Surrogate-model predictions

| Crystal | Theory | Remark | Work of separation [J/m²] |
|---|---|---|---|
| tetragonal Ti$_3$Ge(110) with a CuAu-I-type MnPt(110) overlayer | estimated r2SCAN+rVV10 | - | 3.48 |
| Pm-3m CoGa(110) on P-3m1 ZrS2(0001) | estimated r2SCAN+rVV10 | this method failed a lab check: work of separation | 0.68 |